a-(MgO)₀.₅₆(BaO)₀.₄₄ by ML-r²SCAN (remark: a learned potential made the glass) => static relative permittivity εr 14.4